# Machine-learning estimates for materials that may not exist

Y4SiBi2S (#10) by ML-r2SCAN+rVV10 => E_coh (SOC) 5.00 eV atom⁻¹